Machine-learning estimates, not calculations

The first-neighbour pair formed by F on the O sublattice and Lu at a site normally held by Ti in rutile TiO2 was studied in surrogate HSE06, where its binding energy for all-neutral constituents equals 2.85 eV. Mn at a Zr site beside substitutional Ca on the Zr sublattice in monoclinic ZrO2 was studied in estimated HSE06, where its pair binding energy (Ca_Zr(-2) + Mn_Zr(+1) → Ca_Zr–Mn_Zr(-1)) equals 0.74 eV. Br occupying one O site paired with the N interstitial at nearest-neighbour distance in β-Ga2O3 was studied in ML-HSE06, where its binding energy (positive if they attract) (Br_O(+1) + N_i(0) → Br_O–N_i(+1)) equals -0.36 eV. Within ML-estimated HSE06, Y in place of one Ga atom beside Te replacing an O atom in InGaZnO4 (P2/m) (an ordered alloy) is found to have a binding energy (positive if they attract) (between neutral defects) of 0.17 eV. Sc at a site normally held by Ti and Ca at a site normally held by Sr on neighbouring sites in tetragonal SrTiO3 was studied in ML-HSE06, where its binding energy evaluated at the conduction band's bottom equals -0.17 eV. A Li atom at an interstitial site beside Bi in place of one Si atom in silicon was studied in ML-predicted HSE06 (remark: shallow levels aren't counted), where its E(+2/+1) − E_VBM equals 0.78 eV. Substitutional Mo on the Si sublattice paired with Re in place of one Si atom in 4H-SiC (P63mc) was studied in surrogate HSE06, where its binding energy with the Fermi level at mid-gap equals 0.47 eV. Ti on Mo's site next to interstitial Cl in 2H-MoS2 (P63/mmc) was studied in ML-predicted HSE06 (remark: shallow levels aren't counted), where its transition level above valence band (0/-1) equals 0.23 eV. A single F atom replacing O and an interstitial Li atom on neighbouring sites in quartz (SiO2) (P3221) was studied in ML-estimated HSE06 (remark: shallow levels aren't counted), where its thermodynamic +2/0 level above the valence band equals 3.75 eV. The F_As-V_B complex in c-BAs was studied in ML-estimated HSE06, where its complex binding energy for total charge -2 equals 2.85 eV. A single Mg atom replacing Ce in the first coordination shell of C on the O sublattice in ceria (CeO2) (Fm-3m) was studied in estimated HSE06, where its fixed-charge binding energy for C_O(+4) + Mg_Ce(-2) → C_O–Mg_Ce(+2) equals 2.74 eV. Within estimated HSE06, Sr replacing a Cu atom beside C replacing a Cu atom in cuprite Cu2O is found to have a stabilization energy of the pair in C_Cu(0) + Sr_Cu(+1) → C_Cu–Sr_Cu(+1) of 0.87 eV. Within ML-predicted HSE06, Ca on Ge's site next to Y on Ge's site in alpha-quartz GeO2 (P3121) (remark: shallow levels aren't counted) is found to have a -2/-3 level relative to the VBM of 3.94 eV. Within surrogate HSE06, Se on the O site paired with a Sr atom occupying a Zr site in zircon, ZrSiO4 is found to have a binding energy (positive if they attract) (Se_O(0) + Sr_Zr(-2) → Se_O–Sr_Zr(-2)) of 0.2 eV. Within ML-predicted HSE06, the 1NN complex of Al at a site normally held by Y with the Sb-on-Y substitution in bixbyite Y2O3 is found to have a binding energy (positive if they attract) (Al_Y(0) + Sb_Y(0) → Al_Y–Sb_Y(0)) of 0.41 eV. The Si_Hf-C_i pair in polar orthorhombic HfO2 was studied in ML-predicted HSE06, where its Fermi-level-dependent binding energy at the host's own trapped hole's level equals 1.39 eV. Within ML-HSE06, P on the Ga site next to a Cr interstitial in wurtzite GaN (remark: shallow levels aren't counted) is found to have an energy of the +4/+3 transition below the conduction band bottom of 2.49 eV. Hf substituting for W next to Ta in place of one W atom in 2H-WSe2 was studied in ML-HSE06 (remark: shallow levels aren't counted), where its transition level above valence band (-2/-3) equals 1.04 eV. Within surrogate HSE06, the nearest-neighbour pair of the O-on-C substitution and a single C interstitial in cubic diamond (C) (remark: shallow levels aren't counted) is found to have a thermodynamic +2/+1 level above the valence band of 0.31 eV. A nearest-neighbor pair of a Cu_i interstitial and an Y_Hf substitution in HfZrO4 (Pc) (an ordered alloy) was studied in estimated HSE06, where its pair binding energy for a Fermi level at the conduction band's bottom equals 0.14 eV. Within ML-HSE06, a single Zn atom replacing Sn adjacent to Cl occupying one O site in alpha-SnO (P4/nmm) is found to have an equilibrium binding energy at the valence band's top of 0.34 eV. The Cu_Sn-Zr_Sn pair in rutile SnO2 was studied in ML-predicted HSE06 (remark: shallow levels aren't counted), where its ε(-1/-2) referenced to the valence band edge equals 1.62 eV. Within ML-predicted HSE06, substitutional Zr on the Al site immediately neighbouring the Cu_i defect in α-Al2O3 is found to have an energy lowering upon pairing, Zr_Al(+1) + Cu_i(+2) → Zr_Al–Cu_i(+3) of -0.69 eV. A complex of Mo on the In site and the Ga vacancy in In0.5Ga0.5As, with In and Ga in alternate (001) planes (the real alloy is mostly random) was studied in ML-estimated HSE06 (remark: shallow levels aren't counted), where its energy of the -1/-2 transition above the valence band top equals 0.35 eV. The La-on-Sc substitution adjacent to Ta at a site normally held by Sc in bixbyite Sc2O3 was studied in surrogate HSE06 (remark: shallow levels aren't counted), where its transition level for -1/-2 relative to the VBM equals 5.43 eV. The first-neighbour pair formed by Ti on the B sublattice and the C_N substitutional defect in hexagonal BN was studied in ML-HSE06 (remark: shallow levels aren't counted), where its 0/-1 ionization level above the VBM equals 4.53 eV. I at an O site next to Zn at an In site in bixbyite In2O3 was studied in estimated HSE06 (remark: shallow levels aren't counted), where its ε(+4/+2) referenced to the valence band edge equals 0.42 eV. Within ML-estimated HSE06, a complex of the P_i defect and Ca substituting for In at nearest-neighbour separation in zinc-blende InP (F-43m) is found to have an energy released by the reaction Ca_In(-1) + P_i(+1) → Ca_In–P_i(0) of 0.74 eV. Within ML-predicted HSE06, the +3 state of Lu in interstitial configuration in MgO (rock-salt) is found to have a migration barrier of 3.58 eV. Within ML-predicted HSE06, Sc substituting for Al directly beside Mg occupying one Al site in wurtzite AlN is found to have a binding energy when E_F lies at mid-gap of 0 eV. The Mo interstitial in the +2 charge state in zinc-blende AlAs was studied in estimated HSE06, where its long-range migration barrier equals 1.59 eV. An iron interstitial beside substitutional aluminum on the lanthanum sublattice in hexagonal La2O3 (P-3m1) was studied in ML-HSE06, where its binding energy (positive if they attract) (Al_La(0) + Fe_i(+1) → Al_La–Fe_i(+1)) equals 0.63 eV.